Ba2Ti2AlInGa2 (space group Cmmm) by ML-r2SCAN meta-GGA => modulus of rigidity 26.9 GPa
Mg2Ti3 (space group #12) by ML-r2SCAN meta-GGA => free-carrier plasma frequency 2.06 eV
a-As-O-Se (34 at.% O and 6 at.% Se, balance As) by ML-HSE06 hybrid DFT (remark: a learned potential made the glass) => predicted electronic gap not counting tail states 2.31 eV
O8Cl16Au2N8Zn (space group #4) by ML-r2SCAN+rVV10 (remark: without LO-TO splitting) => top zone-centre optical mode 2068 cm^-1
amorphous Ca-W-P-Si alloy (30 at.% W, 20 at.% P and 14 at.% Si, balance Ca) by ML-r2SCAN meta-GGA (remark: a learned potential made the glass) => ρ 5.65 g/cm3
bcc calcium metal, Sn as a dilute alloying solute by ML-r2SCAN meta-GGA => ΔH_sol (elemental solute reference) -1.38 eV
CuGaTeS (space group #9), 300 K by ML-r2SCAN+rVV10 => isotope-pure lattice thermal conductivity (LTC) 8.6 W/m-K
K2SnCl6 (110) (Fm-3m)/Si (100) (Fd-3m) stack, fit 4 by ML-r2SCAN+rVV10 (remark: this method failed a lab check) => W_sep 0.87 J/m^2